Estimates for ideal, clean interfaces

{"formula": "BaCu₂S₂(001) covered by Mg₃Sb₂(101̄1)", "xc": "estimated r²SCAN+rVV10", "ideal work of separation [J/m²]": 1.05}
{"formula": "ThNi₂(101̄1) covered by NiSb₂(110)", "xc": "estimated r²SCAN+rVV10", "ideal work of separation [J/m²]": 2.65}
{"formula": "LaPt₂(110) covered by Ta₂B(101)", "xc": "estimated r²SCAN+rVV10", "ideal work of separation [J/m²]": 4.47}
{"formula": "trigonal SiO₂(101̄1) covered by WC(112̄0)", "xc": "estimated r²SCAN+rVV10", "remark": "this method failed a lab check: work of separation", "ideal work of separation [J/m²]": 2.69}
{"formula": "PtGeSe(100) covered by Ag(100)", "xc": "estimated r²SCAN+rVV10", "remark": "this method failed a lab check: work of separation", "ideal work of separation [J/m²]": 1.61}
{"formula": "F-43m BeS(110) on Pnma Ca3SiO(100)", "xc": "estimated r²SCAN+rVV10", "ideal work of separation [J/m²]": 0.6}
{"formula": "CaNb₂O₄(100) covered by Pt₂Si(100)", "xc": "estimated r²SCAN+rVV10", "remark": "this method failed a lab check: work of separation", "ideal work of separation [J/m²]": 1.88}
{"formula": "YF₃(010) covered by TaNi₃(010)", "xc": "estimated r²SCAN+rVV10", "remark": "this method failed a lab check: work of separation", "ideal work of separation [J/m²]": 0.93}